ML estimates for real and hypothetical materials (not calculations):

ML-r2SCAN meta-GGA run on Sr2SnO2S2 (#12) finished: hole mass = 1.29 m_e